Machine-learning estimates, not calculations

formula & space group & case & method & remark & result \\
\hline
α-quartz SiO2 & - & nearest-neighbor pair of interstitial Li and a Sr atom occupying a Si site & estimated HSE06 & - & charge-neutral pair binding energy 7.1 eV \\
monoclinic HfO2 & - & Fe on Hf's site next to interstitial Li & estimated HSE06 & - & binding energy evaluated at the conduction band's bottom 0.65 eV \\
diamond cubic Si & - & F substituting for Si next to Sb replacing a Si atom & surrogate HSE06 & - & equilibrium binding energy at the valence band's top 0.19 eV \\
alpha-GaN & - & 1NN complex of the C-on-Ga substitution with the Te_N substitutional defect & surrogate HSE06 & shallow levels aren't counted & thermodynamic +1/0 level above the valence band 3.07 eV \\
zinc-blende ZnTe & - & complex of substitutional F on the Te sublattice and an extra, interstitial Cr atom & surrogate HSE06 & - & binding energy with pair and constituents neutral 0.74 eV \\
monoclinic ZrO2 & P21/c & 1NN complex of Cl substituting for O with Nb on the Zr sublattice & surrogate HSE06 & - & binding energy for E_F pinned at mid-gap -0.09 eV \\
HfZrO4 & - & interstitial Fe atom in the +3 charge state, ordered ferroelectric & surrogate r2SCAN & - & hopping barrier for long-range diffusion 2.4 eV \\
SnO & P4/nmm & bromine migration by the interstitial mechanism, tetragonal, charge -1 & estimated r2SCAN & - & energy barrier for diffusion (excluding formation) 0.37 eV \\
molybdenite (MoS2) & P63/mmc & complex of Li at a Mo site and O at a S site & ML-estimated HSE06 & - & complex binding energy for total charge -3 0.5 eV \\
CdTe & F-43m & Ru migration by the interstitial mechanism, zinc-blende, charge +2 & ML-predicted r2SCAN & - & kinetic barrier to long-range diffusion 0.84 eV \\
tetragonal SrTiO3 & - & Cu on Sr's site next to Na on Sr's site & ML-predicted HSE06 & - & binding energy (positive if they attract) (Cu_Sr(+1) + Na_Sr(-1) → Cu_Sr–Na_Sr(0)) 0.08 eV \\
β-Ga2O3 & - & 1NN complex of the Ge-on-Ga substitution with an extra Ga atom between lattice sites & ML-HSE06 & shallow levels aren't counted & +2/0 transition level relative to the CBM (downward) 0.18 eV \\
wurtzite BeO & - & K-on-Be substitution adjacent to one N atom in an interstitial position & estimated HSE06 & - & reaction energy gain for K_Be(+1) + N_i(+1) → K_Be–N_i(+2) 2.07 eV \\
Ge & Fd-3m & +4 state of Hf_int, diamond-cubic & ML-predicted HSE06 & - & diffusion barrier 1.49 eV \\
CuAu-I ordered InGaAs$_2$ & P-4m2 & complex of lutetium at the gallium position and vanadium in an interstitial position, an ordered alloy & estimated HSE06 & - & binding energy (positive if they attract) (Lu_Ga(0) + vanadium_i(+2) → Lu_Ga–vanadium_i(+2)) 0.22 eV \\
bixbyite Y2O3 & - & 0 state of W substituting Y and migrating via a Y vacancy & surrogate r2SCAN & - & migration barrier 3.4 eV \\
wurtzite AlN & P63mc & C on Al's site next to Si on Al's site & ML-HSE06 & shallow levels aren't counted & ε(0/-1) − E_V 4.52 eV \\
hexagonal La2O3 & - & Cu-on-La substitution paired with the Co interstitial at nearest-neighbour distance & surrogate HSE06 & - & Fermi-level-dependent binding energy at the conduction band's bottom 0.72 eV \\
GeO2 & P42/mnm & -1 state of Br(i), rutile & surrogate HSE06 & - & diffusion barrier 0.53 eV \\
SnO2 & P42/mnm & interstitial Si diffusion, rutile, charge +2 & ML-r2SCAN & - & migration energy 1.28 eV \\
SiGe, ordered as zinc blende (the real alloy is random) & - & nearest-neighbor pair of a manganese atom occupying a germanium site and substitutional boron on the silicon sublattice & estimated HSE06 & shallow levels aren't counted & location of ε(0/-1) above the valence band edge 0.63 eV \\
α-Al2O3 & - & vacancy-mediated S_O (V_O partner) with charge -2 & ML-r2SCAN & - & hopping barrier for long-range diffusion 5.24 eV \\
SiC & - & vacancy-mediated In_Si (V_Si partner) carrying total charge 0, 4H & ML-estimated r2SCAN & - & energy barrier for diffusion (excluding formation) 5.77 eV \\
ceria (CeO2) & Fm-3m & single Cl atom replacing O as a nearest neighbour of the O vacancy & ML-predicted HSE06 & - & energy gain upon Cl_O(+3) + v_O(+2) → Cl_O–v_O(+5) -0.21 eV \\
bixbyite In2O3 & Ia-3 & Cl atom occupying an O site paired with a F_O substitution & ML-estimated HSE06 & - & energy gain upon Cl_O(+1) + F_O(+1) → Cl_O–F_O(+2) -0.27 eV \\
β-Si3N4 & P63/m & substitutional In on the Si site and a single Sn atom replacing Si side by side & ML-estimated HSE06 & - & binding energy (positive if they attract) (In_Si(0) + Sn_Si(0) → In_Si–Sn_Si(0)) -0.02 eV \\
zircon, ZrSiO4 & - & mobile interstitial Ta in the +1 charge state & ML-predicted r2SCAN & - & migration enthalpy 0.68 eV \\
hafnon, HfSiO4 & - & Fe_Si-Si_Hf complex & ML-predicted HSE06 & shallow levels aren't counted & CBM-referenced depth of ε(+1/0) 6.08 eV \\
zinc-blende InP & - & Ga replacing a P atom next to Ti substituting for In & ML-HSE06 & shallow levels aren't counted & transition level above valence band (+2/+1) 0.15 eV \\
Si2N2O & Cmc21 & Pd on interstitial sites [+2], orthorhombic & surrogate r2SCAN & - & migration barrier 0.54 eV \\
cubic BN & - & Mg on B's site next to interstitial Mn & surrogate HSE06 & - & Fermi-level-dependent binding energy at the conduction band's bottom 0.4 eV \\
cubic diamond (C) & - & complex of substitutional B on the C sublattice and an extra, interstitial Cl atom & ML-estimated HSE06 & - & binding energy (positive if they attract) (B_C(-1) + Cl_i(0) → B_C–Cl_i(-1)) 0.6 eV \\